Learned estimates of DFT results for known or invented materials (not calculations):

formula, space group, case, method, remark, ε(0/+) − Ev [eV]
Na4AlSi7ON11, P1, V_Al defect, ML-r2SCAN with HSE06 band edges, further charges may be stable, 1.06